Estimated by a model fitted to DFT

compound & theory & remark & work of separation [J/m2] \\
\hline
P42/mnm TaO2(110) on Cmc21 K2S3(010) & ML-estimated r2SCAN+rVV10 & this method failed a lab check: work of separation & 1.32 \\
R-3m B13C2(01-12) on Fd-3m ZrW2(110) & ML-estimated r2SCAN+rVV10 & - & 5.05 \\
tetragonal In(110) on top of tetragonal TiAl(001) & ML-estimated r2SCAN+rVV10 & - & 2.99 \\
P-31c Ti3O(10-10) on P4/mmm FePt(101) & ML-estimated r2SCAN+rVV10 & - & 3.94 \\
Zn(0001) bonded to Zr-terminated SrZrO3(101) & ML-estimated r2SCAN+rVV10 & this method failed a lab check: a work of adhesion's change between two substrates & 0.8 \\
tetragonal Nb4N5(001) on top of orthorhombic P(010) & ML-estimated r2SCAN+rVV10 & this method failed a lab check: work of separation & 0.86 \\
cubic BN(110) on top of cubic NaI(110) & ML-estimated r2SCAN+rVV10 & - & 0.36 \\
Pbcn V2C(111) on P4/mmm NbIr(101) & ML-estimated r2SCAN+rVV10 & - & 4.35 \\
cubic TaC(100) on top of cubic BeTe(110) & ML-estimated r2SCAN+rVV10 & this method failed a lab check: work of separation & 0.56 \\
cubic Pd(111) on top of SiO2(100) (I-42d) & ML-estimated r2SCAN+rVV10 & this method failed a lab check: work of separation & 1.77 \\
Li(110) bonded to diamond-structured C(001) & ML-estimated r2SCAN+rVV10 & this method failed its lab check & 2.6 \\
Cmcm ScSi(010) on Pnma CuSbS2(001) & ML-estimated r2SCAN+rVV10 & this method failed a lab check: work of separation & 1.79 \\
cubic Pb(110) on top of tetragonal Pr2O2Te(101) & ML-estimated r2SCAN+rVV10 & this method failed a lab check: work of separation & 0.55 \\
orthorhombic RuB2(110) on top of cubic ErMg(100) & ML-estimated r2SCAN+rVV10 & - & 3.6 \\
cubic Ac(100) on top of cubic TmIn3(100) & ML-estimated r2SCAN+rVV10 & - & 1.92 \\
cubic V3Ge(100) on top of cubic Pt(110) & ML-estimated r2SCAN+rVV10 & - & 5.64 \\
hexagonal Y5Si3(0001) on top of cubic AlSb(111)B & ML-estimated r2SCAN+rVV10 & this method failed a lab check: work of separation & 2 \\
NiAl(110) bonded to TaN-terminated Ta2N(10−11) & ML-estimated r2SCAN+rVV10 & this method has passed no lab check, and failed one on pairs that react & 2.63 \\
hexagonal NbSi2(10-10) on top of cubic Co2MnAl(110) & ML-estimated r2SCAN+rVV10 & - & 3.56 \\
Cmcm SrSn(001) on Pnma InSbS3(001) & ML-estimated r2SCAN+rVV10 & this method failed a lab check: work of separation & 0.77 \\
cubic Cu2O(110) on top of tetragonal BaZrN2(001) & ML-estimated r2SCAN+rVV10 & - & 2.16 \\
Y(0001) bonded to RuB2(110) & ML-estimated r2SCAN+rVV10 & this method has passed no lab check, and failed one on pairs that react & 3.77 \\
Sc(0001) bonded to BeO(10−10) & ML-estimated r2SCAN+rVV10 & this method failed a lab check: a work of adhesion's change between two substrates & 1.01 \\
Ba(110) bonded to TiAl-terminated Ti3AlC(111) & ML-estimated r2SCAN+rVV10 & this method has passed no lab check, and failed one on pairs that react & 1.67 \\